Estimates, from a fitted model

# ML-estimated thermal conductivity [W/(m K)]
Ca₂.₈₆Sr₀.₀₂Fe₀.₀₉Mn₀.₀₃Al₂Si₃O₁₂ | 6.7
NiS₆Ta₂ | 8
CuGdOSe | 2.0
CsZn2I5 | 0.49
Fe₄LaMnSb₁₃ | 1.6
O₇Y₂Zr₂ | 2.2
O₁₅Sm₄Sn₅Zn₃ | 1.7
ScMn₄Al₇.₉₆Sn₀.₀₄ | 14